Estimated by a model fitted to DFT

{"formula": "YSi2 (10-10) [P6/mmm]/Na2Se (111) [Fm-3m] interface", "xc": "ML-estimated r2SCAN+rVV10", "remark": "this method failed a lab check: work of separation", "separation work [J/m^2]": 0.37}
{"formula": "P4/nmm Ta2Se(001) on P63/m Nb3Se4(10-10)", "xc": "ML-estimated r2SCAN+rVV10", "separation work [J/m^2]": 0.98}
{"formula": "NbAs (001) [I4_1md]/NaTmS2 (10-14) [R-3m] interface", "xc": "ML-estimated r2SCAN+rVV10", "remark": "this method failed a lab check: work of separation", "separation work [J/m^2]": 1.44}
{"formula": "Cu (110) [Fm-3m]/Ba2TiO4 (10-1) [P2_1/c] interface", "xc": "ML-estimated r2SCAN+rVV10", "remark": "this method failed a lab check: work of separation", "separation work [J/m^2]": 1.18}
{"formula": "Cu (111) [Fm-3m]/BaAu2O4 (110) [I4_1/a] interface", "xc": "ML-estimated r2SCAN+rVV10", "remark": "this method failed a lab check: work of separation", "separation work [J/m^2]": 1.99}
{"formula": "Fm-3m Al(111) on P21/m HfTe3(001)", "xc": "ML-estimated r2SCAN+rVV10", "separation work [J/m^2]": 0.76}
{"formula": "Hf (0001) [P6_3/mmc]/FeCo (110) [Pm-3m] interface", "xc": "ML-estimated r2SCAN+rVV10", "separation work [J/m^2]": 4.75}
{"formula": "Ti6Ge5 (010) [Ibam]/Ga2Se3 (010) [Cc] interface", "xc": "ML-estimated r2SCAN+rVV10", "remark": "this method failed a lab check: work of separation", "separation work [J/m^2]": 1.28}
{"formula": "P4/mmm MnIr(112) on P63/mmc Pt2B(0001)", "xc": "ML-estimated r2SCAN+rVV10", "separation work [J/m^2]": 3.89}
{"formula": "Pmn21 AgCd2GaS4(010) on R-3 ZnPdF6(0001)", "xc": "ML-estimated r2SCAN+rVV10", "separation work [J/m^2]": 0.96}
{"formula": "Fm-3m InTe(111) on R-3c Ti2O3(0001)", "xc": "ML-estimated r2SCAN+rVV10", "separation work [J/m^2]": 1.54}
{"formula": "Sn(100) on CaWO4(112) (scheelite structure)", "xc": "ML-estimated r2SCAN+rVV10", "remark": "this method failed a lab check: a work of adhesion's change between two substrates", "ideal work of separation (W_sep) [J/m^2]": 0.45}
{"formula": "Pmmn Cu3Al(001) on Pnnm CuSe2(001)", "xc": "ML-estimated r2SCAN+rVV10", "separation work [J/m^2]": 1.82}
{"formula": "KI (110) [Fm-3m]/ZnSe (110) [F-43m] interface", "xc": "ML-estimated r2SCAN+rVV10", "separation work [J/m^2]": 0.26}
{"formula": "VB2 (10-12) [P6/mmm]/Rh (100) [Fm-3m] interface", "xc": "ML-estimated r2SCAN+rVV10", "separation work [J/m^2]": 5.27}
{"formula": "HoTl (111) [Pm-3m]/In (101) [I4/mmm] interface", "xc": "ML-estimated r2SCAN+rVV10", "separation work [J/m^2]": 1.78}